Gd7YNb8O32 (#5) by ML-HSE06 -> electronic part of the relative permittivity (ε_el) 4.3
amorphous Al40Ta34Y26 oxynitride with 40% N by ML-r²SCAN (remark: a learned potential made the glass) -> predicted E_gap (incl. tail states) 2.9 eV
YOs2 (10-11) (#194) by ML-r²SCAN -> surface formation energy 2.3 J m-2
BaMg2O3 (#71) by ML-evGW0 -> predicted energy gap 5.9 eV